To the reader: each result here is what a machine-learned model estimates the named functional would give, not a calculation or measurement. Some random noise has been added.

In this work, the E_b for neutral defects (positive means attraction) for an As–Mo defect pair (As_C–Mo_i) in 4H-SiC (P63mc) at the estimated HSE06 level is about 0.6 eV.
The short answer is that the estimated r²SCAN dopant segregation energy (best interface site relative to the semiconductor interior, negative if the interface is preferred) for an interstitial Fe atom where YCu$_2$ meets Si(111) (remark: an idealized interface) is -2.2 eV.
The estimated r²SCAN data give the interfacial segregation energy for an extra Zn atom between lattice sites at the interface of SiGe(001) with an overlayer of amorphous Nb$_{0.9}$Ti$_{0.1}$O$_{2.45}$ (remark: an idealized interface; a learned potential made the glass) as about -2.0 eV.
For substitutional S on the Si site at the VPd$_3$/SiGe(001) interface (remark: an idealized interface), the estimated r²SCAN segregation energy (energy change on moving the dopant from inside the semiconductor to its most stable interface site) is about -1.69 eV.
Modelling a sulfur interstitial complexed with a niobium interstitial (S_i–Nb_i) in α-Ge with estimated HSE06, one finds that the binding energy E_b (neutral pair from neutral constituents, positive if bound) is 0.92 eV.
Within estimated HSE06, the pair binding energy for neutral pair from neutral constituents (energy cost of separating the pair) for the Nb(i)–Mn(i) complex in zinc-blende SiGe (F-43m, long-range-ordered alloy) comes to 1.22 eV.
For reference, the estimated HSE06 binding energy (positive if they attract) (between neutral defects) for P on O's site next to interstitial S in hexagonal La2O3 (P-3m1) is 1.0 eV.
Estimated HSE06 binding energy (positive if they attract) (between neutral defects) for Al on Si's site next to interstitial Zr in ZrSiO4 (I41/amd): about 6.4 eV.
Turning to Cd on Ge's site next to interstitial Pt in diamond-cubic Ge (Fd-3m), the estimated HSE06 binding energy Eb for neutral defects (positive means attraction) amounts to 1.42 eV.
Density functional theory with estimated r²SCAN puts the energy of segregation (dopant at the optimal interface site minus dopant in the semiconductor) for the Nb_i defect at the plane of contact between Ca$_5$Ge$_3$ and SiGe(110) (remark: an idealized interface) at -1.30 eV.
